The following values are all machine-learning estimates of the named functional's results, rather than calculations or measurements. Some random noise has been added.

Entry for the Pb(111)-on-Ti-terminated 211 MAX-structured Ti<sub>2</sub>AlC(0001) interface carrying oxygen at 1.29 monolayer coverage (remark: not checked against measurements): ML-estimated DFT (r2SCAN) work of separation = 0.5 J/m².
Checked the ML-estimated DFT (r2SCAN) relaxed work of separation (cost per unit area of detaching the film, with the impurity on the more favourable face) for the Re(0001)/molybdenum disilicide-structured MoSi<sub>2</sub>(001) interface with 13.3 atoms of sulfur per square nanometre (remark: not checked against measurements) and got 1.1 J/m².
In the case of the CuPd(110)/anti-anatase-structured Mo<sub>2</sub>N(001) interface with 2/3 ML of aluminum (remark: this method has passed no lab check, and failed one on pairs that react), the interfacial work of separation (both surfaces relaxed, impurity retained by the one that binds it more strongly) from ML-estimated r2SCAN+rVV10 is 3.7 J/m².
If ML-estimated r2SCAN+rVV10 is used for an interface holding manganese at a coverage of 0.19 ML between TiN(001) and TaN(11-20) (ε-TaN type) (remark: this method has passed no lab check, and failed one on pairs that react), the resulting relaxed film-substrate work of separation is about 2.2 J/m².
For the work of separation after relaxation for a layer of La(111) on a substrate of B-terminated aluminium diboride-structured ZrB<sub>2</sub>(0001) with 12.8 sulfur atoms per square nanometre sandwiched between them (remark: this method has passed no lab check, and failed one on pairs that react), the ML-estimated r2SCAN+rVV10 value is about 1.18 J/m².
ML-estimated DFT (r2SCAN) relaxed separation work for an overlayer of Au(001) on scheelite-structured CaMoO<sub>4</sub>(001) with a sheet density of 2.8e14 hydrogen atoms per cm² at the buried interface (remark: not checked against measurements): 0.03 J/m².
For an overlayer of Sr(001) on rock salt-structured ZrN(110) with 12.8 atoms of nitrogen per square nanometre at the buried interface (remark: not checked against measurements), ML-estimated DFT (r2SCAN) gives the work of separation (relaxed, with the impurity staying on whichever surface gives the lower energy) as 2.60 J/m².
In the ML-estimated DFT (r2SCAN) description of Ba(110) on rock salt-structured MgO(001) with aluminum at a coverage of 0.83 ML where the two meet (remark: not checked against measurements), the relaxed interfacial work of separation is 0.1 J/m².
[ML-estimated DFT (r2SCAN)] The relaxed work of separation for the CoAl(110)-on-Hf-terminated aluminium diboride-structured HfB<sub>2</sub>(0001) interface carrying hydrogen at a coverage of 1/4 ML (remark: not checked against measurements) is 3.3 J/m².
For a system consisting of In(101) in contact with fluorite-structured NiSi<sub>2</sub>(110) across an interface containing carbon at 1 monolayer coverage (remark: this method has passed no lab check, and failed one on pairs that react), the ML-estimated r2SCAN+rVV10 interfacial work of separation is about 1.30 J/m².
Q: What is the ML-estimated DFT (r2SCAN) work of separation after relaxation for the Mo(110)/ZrO<sub>2</sub>(101) (tetragonal zirconia type) junction incorporating a sheet density of 7.3e14 fluorine atoms per cm² (remark: not checked against measurements)? A: 1.2 J/m².
The ML-estimated r2SCAN+rVV10 prediction for the relaxed interfacial work of separation of Co(0001) bonded to rock salt-structured TiN(110) with 4.8 atoms/nm² of boron in between (remark: this method has passed no lab check, and failed one on pairs that react) is about 3.93 J/m².
[ML-estimated DFT (r2SCAN)] The interfacial work of separation (both surfaces relaxed, impurity retained by the one that binds it more strongly) for the W(110)/SiO<sub>2</sub>(0001) (quartz type) stack with fluorine at an areal density of 10.9 nm^-2 between the layers (remark: not checked against measurements) is 0.0 J/m².
The ML-estimated r2SCAN+rVV10 functional places the relaxed separation work for Al<sub>2</sub>O<sub>3</sub>(0001) (corundum type) coated with Sb(0001), with fluorine at a coverage of 2.00 ML at the boundary (remark: this method failed a lab check: a work of adhesion's change between two substrates) at 0.9 J/m².
